At the ML-hybrid DFT (HSE06) level, an In atom occupying a Sn lattice site in SnSe (Pnma) (remark: further charges may be stable) shows a transition level above valence band (0/-1) of 0.3 eV.
At the ML-r2SCAN+rVV10 with HSE06 band edges level, O on P's site in In2AsP (I-42d) (remark: further charges may be stable) shows a transition level above valence band (0/-1) of 1.0 eV.